Estimates, from a fitted model

Columns: ML-estimated unit-cell parameter a [Å]; ML-estimated thermal conductivity [W/m·K]
PbTi0.39Sn0.61O3 (P4mm, #99): 4.158 2.40
SmNiSb (F-43m): 6.32 2.85
Na2O3 (I213, #199): 7.22 3.05
Nd9Bi16F3 (P63/m, #176): 7.98 7.7
KHS2N2 (P-31c, #163): 8.16 1.49
Lu2Cu5Ni5 (P6/mmm, #191): 4.784 55
SrCdAsF (P4/nmm, #129): 4.268 2.01
Bi2ZnGeO6 (P4mm, #99): 5.940 1.79
Sr7Ru4Br2O15 (R-3m): 5.402 2.33
CaCdSi2P4 (I-4, #82): 6.44 5.7
CeIrAs3 (I4mm, #107): 6.43 2.27
Rb2Sb7 (P-3m1, #164): 8.56 1.01
CoNiPdPt (Fm-3m, #225): 3.711 70
Au0.8Sc0.2 (P3121): 6.55 45.2
Sr4Si6Pb6Cl2O21 (P63/m, #176): 9.95 1.19
LaMnP0.85Se0.15O (P4/nmm, #129): 4.092 3.83